Estimates, from a fitted model

Each compound, then its ML-estimated modulus of compression [GPa]
tetragonal KPd2.4Ni0.6 (space group I-4m2, no. 119): 82
monoclinic CrGeS (space group P2_1/c, no. 14): 88
IrCa2F9: 36.2
Mg0.977Al0.023O: 164
Ba3Si2Al6O16: 103
NiAl2S4: 52
BeSb: 71
RuH: 261
Li2CuI4: 15.5
Y2Sn4CN6: 74
hexagonal Hf0.04Zr0.96 (space group P6_3/mmc, no. 194): 93
Ce0.7Sc0.3B6: 178
DyNi0.74Sb0.704Bi1.056: 81
LiB2O4: 42.9
LaAl0.03Ni4.97: 134
Mg0.25Be0.75WO4: 155
YGa3CoSi: 105
cubic Mn0.75Co2.25S4 (space group Fd-3m, no. 227): 92
RuIrS4: 180
DyRe3Si2: 213
Na2MgSe2O12H8: 34.0
NaCoAsO4: 64
Zr2N: 164
Y2PO5: 118
PrBO3: 120
InCr3Se3Br6: 25.1
Rb2Sr(SiO3)2: 58
ZrCoCu: 140
Al4Nd2O9: 174
Li3Si2: 40.6
cubic Ti0.7Si0.3N (space group Fm-3m, no. 225): 272
GeO: 39.6